The ML-estimated volume per atom V₀ of TaS2Cl6 is of order 26.5 Å³.